Surrogate-model predictions

rutile GeO₂, Coᵢ diffusion, charge state +1
functional: ML-hybrid DFT (HSE06)
migration barrier: 0.49 eV

HfSiO4 in I41/amd, Mo migration by the interstitial mechanism, zircon-type, charge +3
functional: surrogate hybrid DFT (HSE06)
migration barrier: 1.22 eV